Formula & Symmetry & System & Method & Remark & Result \\
\hline
cubic NdS (100)/tetragonal AgAlTe$_2$ (110) interface & - & - & ML-r²SCAN+rVV10 with HSE06 band edges & this method failed a lab check; 4f levels left out & electron barrier 0.92 eV \\
aluminum orthoborate & C2/c, #15 & - & ML-r²SCAN+U & - & predicted band gap 7.20 eV \\
KTa$_x$Nb$_{1-x}$O$_3$ (x = 0.5)/YIn$_x$Lu$_{1-x}$O$_3$ (x = 0.75) heterojunction (substrate: AgSbO$_3$(001)) & - & - & an ML model of a dielectric-dependent hybrid + SOC & this method failed a lab check & hole barrier from the first layer into the second -0.31 eV \\
CuAu (101)/Sr-terminated SrSnO$_3$ (010) stack & - & - & ML-r²SCAN+rVV10 & this method failed a lab check & work of separation 0.82 J/m² \\
Zn$_2$Au$_2$Pd & P$\bar{1}$, #2 & - & ML-r2SCAN meta-GGA & - & predicted band gap 0.00 eV \\
Ir (001)/KCl (001) stack & - & - & ML-r²SCAN+rVV10 with HSE06 band edges & - & electron barrier 3.19 eV \\
Ag2Ga3As4 & P-4m2 & - & ML-r2SCAN meta-GGA & - & plasma frequency 2.89 eV \\
Ga$_4$Pd$_4$Ba (210) surface & I4/m, #87 & - & ML-DFT (PBEsol) & - & work function 3.75 eV \\
SnMg$_3$Ca$_3$SrSe$_8$ & Pm, #6 & temperature: 300 K & ML-r²SCAN+rVV10 & - & isotopically pure lattice thermal conductivity 1.82 W/(m K) \\
amorphous Pr0.6Ga0.4O1.5 on Si & - & - & ML-r²SCAN with hybrid band edges & a learned potential made the glass; this method failed a lab check; 4f levels left out & electron barrier 1.31 eV \\
RuCu$_2$O$_6$ (100) surface & P2$_1$/m, #11 & - & ML-r2SCAN meta-GGA & - & surface energy 0.36 J/m² \\
CuAlTe2 & I-42d & Pd on Cu's site & ML-r²SCAN+rVV10 with HSE06 band edges & further charges may be stable & transition level above valence band (+1/0) 0.18 eV \\